Approximate values from a learned model for possibly hypothetical materials:

Task: estimate the ML-r2SCAN meta-GGA result for ZnSi2O5 [Pnma].
Answer: electronic dielectric constant 2.60

Task: estimate the ML-r2SCANh result for sodium calcium orthosilicate (Na2CaSiO4) [I-42m].
Answer: electronic dielectric constant 2.58